Estimates for ideal, clean interfaces

| Compound | Functional | Remark | Work of separation [J/m²] |
|---|---|---|---|
| SiO2 (100) (I-42d) with a tetragonal Ba4As2O (001) overlayer | ML-predicted r2SCAN+rVV10 | - | 1.24 |
| trigonal Ge2As2Te5 (0001) with an orthorhombic CaSO4 (010) overlayer | ML-predicted r2SCAN+rVV10 | - | 0.22 |
| Al3Sc (111) coating on CaF2 (110) | ML-predicted r2SCAN+rVV10 | this method failed a lab check: a work of adhesion's change between two substrates | 0.58 |
| Pb (001) coating on rutile-structured GeO2 (101) | ML-predicted r2SCAN+rVV10 | this method failed a lab check: a work of adhesion's change between two substrates | 0.7 |
| monoclinic Ga2O3 (100) with an orthorhombic Sr3Sn2O7 (100) overlayer | ML-predicted r2SCAN+rVV10 | - | 0.85 |
| cubic Sr3SnO (100) with a face-centered cubic Pt (100) overlayer | ML-predicted r2SCAN+rVV10 | - | 3.03 |
| hexagonal MoN (11-20) with a tetragonal InBi (102) overlayer | ML-predicted r2SCAN+rVV10 | - | 1.67 |
| P-6m2 MoC(10-10) on C2/m Al2O3(100) | ML-predicted r2SCAN+rVV10 | this method failed a lab check: work of separation | 0.95 |
| tetragonal NbAs (001) with a hexagonal Mo2GaC (0001) overlayer | ML-predicted r2SCAN+rVV10 | - | 5.06 |
| NaCl-type PaAs (100) with a tetragonal Ta2Si (101) overlayer | ML-predicted r2SCAN+rVV10 | - | 2.91 |
| rhombohedral Ti8C5 (01-15) with an orthorhombic WP2 (010) overlayer | ML-predicted r2SCAN+rVV10 | - | 2.98 |
| trigonal BaSb2O6 (10-11) with a L12 VRh3 (110) overlayer | ML-predicted r2SCAN+rVV10 | this method failed a lab check: work of separation | 2.69 |
| cubic TiRu (111) with a cubic BaMoO3 (111) overlayer | ML-predicted r2SCAN+rVV10 | - | 3.27 |
| NaCl-type TbN (100) with a tetragonal AgYTe2 (001) overlayer | ML-predicted r2SCAN+rVV10 | - | 0.68 |
| tetragonal SrGa4 (103) with a hexagonal Ta4AlC3 (0001) overlayer | ML-predicted r2SCAN+rVV10 | - | 3.13 |
| zircon-type CaCrO4 (110) with a monoclinic Pt6Si5 (001) overlayer | ML-predicted r2SCAN+rVV10 | this method failed a lab check: work of separation | 0.98 |
| cubic TaC (100) with a NaCl-type InTe (110) overlayer | ML-predicted r2SCAN+rVV10 | - | 1.1 |
| rhombohedral NaLuS2 (10-14) with a cubic HfW2 (111) overlayer | ML-predicted r2SCAN+rVV10 | this method failed a lab check: work of separation | 1.52 |
| hexagonal WC (11-20) with a tetragonal Co2B (101) overlayer | ML-predicted r2SCAN+rVV10 | - | 4.4 |
| cubic LaP (100) with a cubic HfC (100) overlayer | ML-predicted r2SCAN+rVV10 | this method failed a lab check: work of separation | 0.96 |
| orthorhombic Sb2S3 (100) with an orthorhombic ZrSi (010) overlayer | ML-predicted r2SCAN+rVV10 | this method failed a lab check: work of separation | 1.08 |
| rhombohedral Bi2Te3 (0001) with a tetragonal Bi2O2Se (103) overlayer | ML-predicted r2SCAN+rVV10 | - | 0.36 |
| MoSi2-type OsAl2 (001) with an α-V3S (110) overlayer | ML-predicted r2SCAN+rVV10 | this method failed a lab check: work of separation | 3.31 |
| P-6m2 NbN(10-10) on Pa-3 MgSe2(100) | ML-predicted r2SCAN+rVV10 | this method failed a lab check: work of separation | 0.53 |
| rhombohedral RbYS2 (10-11) with an α-Al (100) overlayer | ML-predicted r2SCAN+rVV10 | this method failed a lab check: work of separation | 0.31 |
| cubic ThN (100) with a tetragonal MoSi2 (001) overlayer | ML-predicted r2SCAN+rVV10 | - | 2.5 |
| cubic KCl (100) with a tetragonal K2MgH4 (001) overlayer | ML-predicted r2SCAN+rVV10 | - | 0.17 |
| Fm-3m Cu(100) on R-3m RbHoS2(0001) | ML-predicted r2SCAN+rVV10 | this method failed a lab check: work of separation | 0.32 |
| CuAu-type NbIr (100) with an orthorhombic ZrGe2 (010) overlayer | ML-predicted r2SCAN+rVV10 | - | 4.36 |
| cubic GaP (100) with a tetragonal KN3 (112) overlayer | ML-predicted r2SCAN+rVV10 | - | 0.57 |
| tetragonal BaTiO3 (100) with a monoclinic Ni3Sn4 (100) overlayer | ML-predicted r2SCAN+rVV10 | this method failed a lab check: work of separation | 1.47 |
| Ba (110) coating on polar orthorhombic hafnia-structured HfO2 (100) | ML-predicted r2SCAN+rVV10 | this method failed a lab check: a work of adhesion's change between two substrates | 1.3 |